ML estimates for real and hypothetical materials (not first-principles results).

According to ML-r²SCAN+U, monoclinic W3TaNaO12 in C2/c (remark: without LO-TO splitting) has a highest optical phonon frequency at Γ of 1044 cm-1.

According to ML-r²SCAN with HSE06 band edges, the InGaP2 (001)/Sc3CoC4 interface (remark: this method failed a lab check) has a φ_Bn of 0.58 eV.

At the ML-r²SCAN+rVV10 level, Si–N–O glass (53 at.% Si, 26 at.% N and 21 at.% O, 2.502 g/cm3) (remark: a learned potential made the glass) shows a Young's modulus (Y) of 144 GPa.

At the ML-r²SCAN+rVV10 level, K2LaNpIn3Te in P2/m shows an E_f of -0.69 eV atom⁻¹.

At the ML-r²SCAN with hybrid band edges level, a-Ti0.6Si0.4O2 in contact with ML WSe2 (remark: a learned potential made the glass; this method failed a lab check) shows a CBO (barrier for electrons) of 0.18 eV.

According to ML-DFT (r2SCAN), amorphous Ta29Sb22S49 (remark: a learned potential made the glass) has a dielectric constant κ (static) of 20.5.

According to ML-DFT (r2SCAN), the (1 1 2) face of tetragonal Zn4PtLa2Ge3 in P-4m2 has a work function Φ of 3.87 eV.

At the ML-r²SCAN+rVV10 level, the (1 1 2) face of tetragonal Ca2MgTe3 in I-4m2 (from the bulk band edges) shows an IP of 5.29 eV.

At the ML-DFT (r2SCAN) level, orthorhombic TiNaCsO3 in Cmcm shows a hole mass of 2.77 m_e.

At the ML model of the study of a defect (r²SCAN+rVV10, against HSE06's band edges) level, the Cu_i defect in tetragonal SnAl4Se4 in I-4 (remark: further charges may be stable) shows a defect formation energy for a midgap Fermi level, minimized over the allowed atomic chemical potentials of 1.03 eV.

According to ML-r²SCAN+rVV10 with HSE06 band edges, CsH (100) deposited on CaSe (100) has a valence band lineup (film measured from the substrate) of -0.76 eV.

At the ML-hybrid DFT (HSE06) level, the V_Ba defect in trigonal Ba3Ga3Ge2TaO14 in P321 (remark: further charges may be stable) shows an ε(0/1+) − E_v of 0.85 eV.

At the ML model of a dielectric-dependent hybrid with spin–orbit coupling level, the β-Al0.75In0.25GaO3/β-Al1.5In0.5O3 heterojunction on β-AlGaO3(−201) (remark: this method failed a lab check) shows a valence band lineup (first layer measured from the second layer) of 0.08 eV.

At the ML-r²SCAN+rVV10 with HSE06 band edges level, F on S's site in WMoSe2S2 in P-6m2 (remark: further charges may be stable) shows an ε(0/1+) − E_v of 0.50 eV.

According to ML-DFT (r2SCAN), the (1 1 2) face of orthorhombic In3Y12Ta in Pmmm has a surface energy of 1.11 J m⁻².

At the ML-r²SCAN+rVV10 with HSE06 band edges level, the ScB2 (0001)/Ba3Nb2O8 (0001) contact (remark: this method failed a lab check) shows a φ_Bn of 2.77 eV.

According to ML-DFT (r2SCAN), the (2 1 1) face of quadruple perovskite calcium copper titanate has a surface energy of 1.33 J m⁻².

According to ML-RPBE, the (0 1 0) face of orthorhombic palladium monogermanide in Pnma has a DFT-RPBE CO adsorption energy of -0.41 eV.

At the ML-r²SCAN+rVV10 level, P-4m2 Si3Ge(112) [diamond structure (110)] on P63mc ZnO(10-10), fit 2 (remark: this method failed a lab check) shows a work of separation per unit area of 2.00 J m⁻².

At the ML-r²SCAN with HSE06's shift level, Ge–As–Sb–Te glass (19 at.% Ge, 14 at.% As, 22 at.% Sb and 45 at.% Te) (remark: a learned potential made the glass; this method failed a lab check) shows an estimated Tauc gap of 0.51 eV.

At the ML-DFT (r2SCAN) level, monoclinic Ga3Zn4PdY2 in C2/m shows a bulk modulus of 93 GPa.

At the ML-r²SCAN+rVV10 level, monoclinic sodium niobate in P2/c shows a total (electronic + ionic) dielectric constant of 14.0.

At the ML-r²SCAN+rVV10 level, Al-Hf-Si-O-N glass (cation ratio Al:Hf:Si = 59:30:11, N/(N+O) = 0.34) (remark: a learned potential made the glass) shows an E_form of -2.64 eV atom⁻¹.

At the ML-r²SCAN+rVV10 level, Fe (110) on Nb2C (01−11) (anti-CdI2 type) (remark: this method failed a lab check) shows an interface separation energy of 4.09 J m⁻².